Calculated results with some random noise added

Lithium replacing gallium neighboring iron replacing gallium in β-Ga2O3 in C2/m, monoclinic was studied in approximate HSE06 hybrid DFT, where its double donor level (2+/+) above E_v equals -0.13 eV.
Tantalum replacing zirconium neighboring magnesium replacing zirconium in monoclinic ZrO2 in P2_1/c, monoclinic was studied in approximate HSE06 hybrid DFT, where its double acceptor level (-/2-) above E_v equals 5.41 eV.
Within approximate HSE06 hybrid DFT, a hydrogen interstitial defect neighboring antisite oxygen on the nitrogen sublattice in sinoite (Si2N2O) (remark: the host may rearrange around O_N–H_i(-2)) is found to have a transition level (0/2-) above E_v of 6.19 eV.
Within approximate HSE06 hybrid DFT, zinc replacing gallium neighboring antisite arsenic on the gallium sublattice in zinc-blende GaAs in F-43m, cubic is found to have a donor level (+/0) above E_v of 1.17 eV.